Provenance: each value below was estimated by a machine-learned model emulating the named method, and none was calculated or measured. Some random noise has been added.

Based on ML-predicted r2SCAN, the separation energy per unit area (after relaxation, impurity kept on the side that minimizes the energy) for Nb(110) bonded to Ru-ended caesium chloride-type RuSi(111) with Zr impurities at 9.4e14 cm⁻² in between (remark: not checked against measurements) is estimated at about 3.0 J/m².
ML-predicted HSE06 neutral complex binding energy for the nearest-neighbour pair of one N atom in an interstitial position and the As-on-O substitution in ZrO2: 3.3 eV.
For a system consisting of Al at a site normally held by Si at the interface between amorphous HfO1.22N0.52 and SiGe(001) (remark: an idealized interface; a learned potential made the glass), the ML-predicted r2SCAN minimum segregation energy (interface minus semiconductor interior, at the most favourable site) is about -1.2 eV.
The ML-predicted r2SCAN result for the best-site segregation energy of the C_i defect at the SiGe3(001) face beneath a layer of amorphous Ta0.8Zr0.2O2.4 (remark: an idealized interface; a learned potential made the glass) is -3.1 eV.
Based on ML-predicted r2SCAN, the minimum segregation energy (interface minus semiconductor interior, at the most favourable site) for a single Ru interstitial at the junction of RhO2 and Si(110) (remark: an idealized interface) is estimated at -2.4 eV.
In this work, the neutral-state binding energy for a single Ag interstitial paired with Na at an interstitial site at nearest-neighbour distance in germanium at the ML-predicted HSE06 level is about 0.8 eV.
Question: For substitutional C located at the Ge(111)/Bi boundary (remark: an idealized interface), what is the interfacial segregation energy in ML-predicted r2SCAN? Answer: 0.35 eV.
For the relaxed adhesion energy (work per area to split the interface, minimized over which surface keeps the impurity) of a film of Au(001) on MnP-type IrSi(011) with F impurities at 8.5e14 cm⁻² at the interface (remark: this method has passed no lab check, and failed one on pairs that react), ML-predicted r2SCAN+rVV10 yields 0.4 J/m2.
For the W_i defect as a nearest neighbour of the Cl-on-Si substitution in Si, ML-predicted HSE06 gives the neutral-pair binding energy as about 2.77 eV.
